Q: What does ML-r2SCAN+rVV10 give for the Ta-terminated tungsten carbide-structured TaN (10−11)/CuPd (110) interface (remark: this method failed a lab check)?
A: The reversible work per unit area to separate the interface into two free surfaces is 4.30 J/m^2.

Task: estimate the ML-r2SCAN+rVV10 result for Pd(001) on RhSi(001) (FeSi structure) (remark: this method failed a lab check).
Answer: reversible work per unit area to separate the interface into two free surfaces 3.91 J/m^2

Task: estimate the ML-r2SCAN+rVV10 result for the BeO (11−20)/Tl (0001) interface (remark: this method failed a lab check).
Answer: reversible work per unit area to separate the interface into two free surfaces 0.35 J/m^2

Task: estimate the ML-r2SCAN+rVV10 result for the baddeleyite-structured ZrO$_{2}$ (111)/Bi (0001) interface (remark: this method failed a lab check).
Answer: reversible work per unit area to separate the interface into two free surfaces 0.35 J/m^2

Task: estimate the ML-r2SCAN+rVV10 result for the NaTaO$_{3}$ (010)/Pd (001) interface (remark: this method failed a lab check).
Answer: reversible work per unit area to separate the interface into two free surfaces 0.80 J/m^2

Q: What does ML-r2SCAN+rVV10 give for the Si-terminated Mo$_{5}$Si$_{3}$ (110)/Pt (111) interface (remark: this method failed a lab check)?
A: The reversible work per unit area to separate the interface into two free surfaces is 4.17 J/m^2.

Task: estimate the ML-r2SCAN+rVV10 result for the MoN (10−11)/Ta (110) interface (remark: this method failed a lab check).
Answer: reversible work per unit area to separate the interface into two free surfaces 4.90 J/m^2

Task: estimate the ML-r2SCAN+rVV10 result for Ga(010) on Si2N2O(110) (sinoite structure) (remark: this method failed a lab check).
Answer: reversible work per unit area to separate the interface into two free surfaces 1.47 J/m^2